Properties predicted by machine learning for known or invented materials (not calculations):

We ran an ML model of the study of adsorption in HSE06 (starting from r2SCAN's structures) on the (11-20) surface of InAlAs2 (space group R3m) and found that its adsorption energy of OH by HSE06 is -0.13 eV.

We ran ML-r2SCAN+U on monoclinic MnZnCr4PO11 (space group C2/c) (remark: without LO-TO splitting) and found that its top optical phonon is 896 cm-1.

When a single gallium impurity atom in bct In is calculated with ML-r2SCAN, the heat of solution from its element is 0.41 eV.

We ran ML-r2SCAN on the a-HfSiO4/Ru3Ti interface (remark: a learned potential made the glass) and found that its unrelaxed work of separation is 1.69 J/m².

We ran ML-r2SCAN+rVV10 on a two-layer HfNCl slab (remark: this method failed a lab check) and found that its work of separation is 0.251 J/m².

When orthorhombic Ba7Sn3O2 (space group Cmmm) is calculated with ML-HSE06, the energy of formation is -1.31 eV/atom.

When Na5GdO4 (space group Pmmn) is calculated with ML-r2SCAN+rVV10, the bulk modulus is 57 GPa.

We ran ML-r2SCAN with HSE06 band edges on Li_Zn in monoclinic Zn2Si2AsP3 (space group C2) (remark: further charges may be stable) and found that its transition level above valence band (+1/0) is 0.01 eV.

When trigonal Nb3Bi3B2O15 (space group P3121) is calculated with ML-r2SCAN, the mean linear thermal expansion at 300 K is 6.9 ppm/K.

When ScIr on Si(001) is calculated with ML-r2SCAN, the interface energy is 0.56 J/m².

We ran ML-r2SCAN with HSE06 band edges on Pt3In deposited on c-BN(110) (remark: this method failed a lab check) and found that its electron barrier is 2.76 eV.

When the 1L-SnS2/Sn(100) interface is calculated with ML-r2SCAN+rVV10 with HSE06 band edges (remark: this method failed a lab check), the electron barrier is 0.20 eV.

We ran ML-r2SCAN on rhombohedral Ti2V3Cr (space group R-3m) and found that its plasma frequency is 3.45 eV.

We ran ML-r2SCAN on CsF3 (space group Pnma) and found that its mean electron mass is 17.8 m_e.

When the trigonal Na3Sc5SnMo6O29(0001) surface (space group P-3m1) is calculated with ML-r2SCAN+rVV10, the ionization energy is 7.82 eV.

We ran ML-HSE06 on a-SiO2–Ta2O5–TiO2 (91.7 mol% SiO2, 4.2 mol% Ta2O5, 4.2 mol% TiO2) (remark: a learned potential made the glass) and found that its predicted gap with tail states is 5.58 eV.

When Si0.875Ge0.125/Si0.15625Ge0.84375 on Si0.4375Ge0.5625(001) is calculated with ML-HSE06 + spin-orbit coupling (remark: this method failed a lab check), the hole barrier from the first layer into the second is -0.53 eV.

We ran ML-r2SCAN on W with I in solid solution (800 K) and found that its free energy of segregation to grain boundaries is -2.33 eV.

We ran ML-r2SCAN on monoclinic PdGa15O17F15 (space group P2) (remark: without LO-TO splitting) and found that its top optical phonon is 779 cm-1.

When the Ga0.875Al0.125As/Ga0.9375Al0.0625As heterojunction, (001) orientation, at the in-plane lattice constant of GaAs0.875P0.125 is calculated with ML-HSE06 + spin-orbit coupling (remark: this method failed a lab check), the electron barrier from the first layer into the second is -0.05 eV.

When trigonal V6Cu6NiAu4 (space group P-3m1) is calculated with ML-r2SCAN, the plasma frequency is 2.84 eV.

When tetragonal La2Pt4ZnGa3 (space group P-4m2) is calculated with ML-r2SCAN, the plasma frequency is 4.18 eV.

When the orthorhombic Ba2NpO3N(1 1 0) surface (space group Immm) is calculated with ML-r2SCAN, the ionization energy is 2.80 eV.

When a film of Co(0001) [P63/mmc] on RbLaO2(10-14) [R-3m], lattice match 2 is calculated with ML-r2SCAN+rVV10 (remark: this method failed a lab check), the work of separation is 0.99 J/m².